A fitted model's guesses for known or invented materials:

| Crystal | Symmetry | Functional | Static ε$_{r}$ |
|---|---|---|---|
| AgF$_{6}$Hf | R-3, No. 148 | ML-r2SCAN+U and HSE06 | 7.3 |